README: all listed values are machine-learned estimates of what the stated method would give and should not be cited as calculations or measurements. Some random noise has been added.

Method: ML-predicted r2SCAN; property: work of separation (relaxed separated slabs minus the joined interface, per unit area, with the impurity on its preferred side); structure: the Pt(111)/Nb2O5(111) (B-type pentoxide structure) junction incorporating 7.9e14 B atoms per square centimetre (remark: not checked against measurements); value: about 1.59 J/m2.
Modelling Ir(111) on spinel-type ZnGa2O4(001) with an amount of Cl equivalent to 0.81 ML where the two meet (remark: this method failed a lab check: a work of adhesion's change between two substrates) with ML-predicted r2SCAN+rVV10, one finds that the interfacial work of separation is 0.7 J/m².
For the impurity-modified work of separation for the TiN(001)-on-HfSi(111) (FeB structure) interface carrying 2.1 atoms/nm² of H (remark: this method has passed no lab check, and failed one on pairs that react), the ML-predicted r2SCAN+rVV10 value is about 1.5 J/m².
We report the ML-predicted r2SCAN relaxed work of adhesion for Ni(001) on fluorite-type SrF2(111) with 12.5 atoms/nm² of Cl where the two meet (remark: not checked against measurements) as 0.16 J/m2.
In this work, the interfacial work of separation for an overlayer of Au(111) on rutile-type RuO2(110) with Mn at an areal density of 9.4 nm^-2 at the buried interface (remark: this method has passed no lab check, and failed one on pairs that react) at the ML-predicted r2SCAN+rVV10 level is about 2.29 J/m².
The predicted work of separation after relaxation for In(101) on cubic perovskite-type SrMoO3(110) with 7.2 atoms/nm² of F trapped beneath the film (remark: this method has passed no lab check, and failed one on pairs that react), using ML-predicted r2SCAN+rVV10, is 0.6 J/m2.
ML-predicted r2SCAN+rVV10 relaxed work of separation for the In(101)/SrMoO3(110) (cubic perovskite structure) stack with 1/3 ML of C between the layers (remark: this method has passed no lab check, and failed one on pairs that react): about 1.0 J/m2.
This section concerns the interface between Pd(001) and Y2O3(110) (bixbyite structure) containing P at 0.20 monolayer coverage (remark: not checked against measurements), whose relaxed work of separation in ML-predicted r2SCAN is 1.07 J/m².
The short answer is that the ML-predicted r2SCAN+rVV10 relaxed film-substrate work of separation for the Sn(100)/HfN(001) (rock salt structure) interface with Cl at an areal density of 6.2 nm^-2 (remark: this method has passed no lab check, and failed one on pairs that react) is 0.35 J/m2.
The ML-predicted r2SCAN+rVV10 data give the relaxed interfacial work of separation for Sc(0001) on Si2N2O(110) (sinoite structure) with 1.4e15 N atoms per square centimetre where the two meet (remark: this method failed its lab check) as 1.7 J/m².
The relaxed separation work (lower of the values for leaving the impurity on the film or on the substrate) that ML-predicted r2SCAN+rVV10 assigns to the Ce(111)/Sr-ended orthorhombic perovskite-type SrHfO3(101) interface with 10.5 F atoms per square nanometre (remark: this method failed a lab check: a work of adhesion's change between two substrates) is 1.32 J/m².
In the case of an interface holding 2.6 atoms/nm² of N between Pd(111) and tetragonal zirconia-type ZrO2(001) (remark: not checked against measurements), the relaxed work of separation (cost per unit area of detaching the film, with the impurity on the more favourable face) from ML-predicted r2SCAN is about 0.3 J/m².
Within the ML-predicted r2SCAN approximation, the impurity-modified work of separation for Ga(010) bonded to rutile-type MgF2(100) with an amount of Zr equivalent to 2/3 ML in between (remark: not checked against measurements) takes the value about 0.1 J/m2.
ML-predicted r2SCAN+rVV10 puts the relaxed interfacial work of separation for the interface between Ag(111) and wolframite-type InTaO4(010) containing O at an areal density of 4.7 nm^-2 (remark: this method failed a lab check: a work of adhesion's change between two substrates) at 1.0 J/m2.
With ML-predicted r2SCAN+rVV10, the work of adhesion (energy per area to part the interface into relaxed surfaces, leaving the impurity where the energy is lower) for an interface holding N at 0.88 monolayer coverage between TiAl(101) and TaN-ended Ta2N(11-21) (ε-Fe2N structure) (remark: this method has passed no lab check, and failed one on pairs that react) is 2.99 J/m².
